Properties predicted by machine learning for materials that may not exist:

When ZrFeRu₂ in Fm3̄m is calculated with ML-r2SCAN meta-GGA, the energetic preference for ferromagnetism over the lowest-lying alternative ordering is 65 meV per magnetic atom. When Be₁₂Hg₃Se₁₀O₅ in P1 is calculated with ML-DD-r2SCANH with spin-orbit coupling, the smallest vertical gap relative to the band gap Eg, both from DD-r2SCANH is 0.02 eV.